CaZn2NiPbAu (P-4) by ML-r2SCAN meta-GGA -> σ_abs/V for a small spherical nanoparticle in water at λ = 700–1350 nm 4.64 μm²/μm³
BaZnGaAl2 (I4mm) by ML-r2SCAN meta-GGA -> σ_abs/V for a small spherical nanoparticle in water at λ = 700–1350 nm 5.74 μm²/μm³
NdRhSe3 (Cmcm) by ML-r2SCAN meta-GGA -> σ_abs/V for a small spherical nanoparticle in water at λ = 700–1350 nm 2.29 μm²/μm³
Ca12Cu6Ga (Im-3) by ML-r2SCAN meta-GGA -> σ_abs/V for a small spherical nanoparticle in water at λ = 700–1350 nm 6.95 μm²/μm³
CaZr10NbFe8 (P1) by ML-r2SCAN meta-GGA -> σ_abs/V for a small spherical nanoparticle in water at λ = 700–1350 nm 4.10 μm²/μm³
CrNi6Zn (P4/mmm) by ML-r2SCAN meta-GGA -> σ_abs/V for a small spherical nanoparticle in water at λ = 700–1350 nm 2.50 μm²/μm³
ZnGa2Rh3 (C2/m) by ML-r2SCAN meta-GGA -> σ_abs/V for a small spherical nanoparticle in water at λ = 700–1350 nm 6.61 μm²/μm³
Mg6Zn8Si9 (P-31m) by ML-r2SCAN meta-GGA -> σ_abs/V for a small spherical nanoparticle in water at λ = 700–1350 nm 4.33 μm²/μm³